Approximate values from a learned model (not calculations):

ML-DFT-HSE06 run on SrZr₄(PO₄)₆(0001) slab in R3̄, from the bulk band edges finished: ionization potential (IP) = 9.05 eV
ML-DFT-HSE06 run on BeZnSe₂(011̄6) slab in P3m1, from the bulk band edges finished: ionization potential (IP) = 6.17 eV
ML-DFT-HSE06 run on Zr₂CoIrAs₂(021) slab in Pm, from the bulk band edges finished: ionization potential (IP) = 4.28 eV
ML-DFT-HSE06 run on K₂Ca₁₀AgAs₉(001) slab in Cmce, from the bulk band edges finished: ionization potential (IP) = 2.44 eV
ML-r²SCAN+U+rVV10 run on CuF₅(110) slab in Pbcm, from the bulk band edges finished: ionization potential (IP) = 10.05 eV
ML-r²SCAN+U run on InPtSbO₆(0001) slab in P3̄1c, from the bulk band edges finished: ionization potential (IP) = 7.33 eV
ML-r²SCAN+rVV10 run on NaV₃O₈(100) slab in P2₁/m, from the bulk band edges finished: ionization potential (IP) = 7.61 eV
ML-DFT-HSE06 run on K₄InI₅(001) slab in I4/mmm, from the bulk band edges finished: ionization potential (IP) = 4.81 eV
ML-r²SCAN+rVV10 run on CdI₂(111) slab in P2₁/c, from the bulk band edges finished: ionization potential (IP) = 6.43 eV
ML-DFT-HSE06 run on CaYCuO₃(100) slab in Cmcm, from the bulk band edges finished: ionization potential (IP) = 4.78 eV
ML-r²SCAN+U run on GaAlCr₂O₆(101̄0) slab in R3, from the bulk band edges finished: ionization potential (IP) = 6.38 eV
ML-DFT-HSE06 run on LaCuW2O8 in P-1, (101) surface, from the bulk band edges finished: ionization potential (IP) = 6.39 eV
ML-DFT-r2SCAN run on Ba3Ca4ZnSeO7 in P-1, (100) surface, from the bulk band edges finished: ionization potential (IP) = 3.59 eV
ML-DFT-r2SCAN run on Sr₂ZnAsP(001) slab in P2₁/m, from the bulk band edges finished: ionization potential (IP) = 2.54 eV
ML-DFT-r2SCAN run on K₂Pt(NC₂)₆(0001) slab in R3̄, from the bulk band edges finished: ionization potential (IP) = 6.05 eV
ML-DFT-r2SCAN run on Sr₂WO₅(001) slab in Pnma, from the bulk band edges finished: ionization potential (IP) = 4.27 eV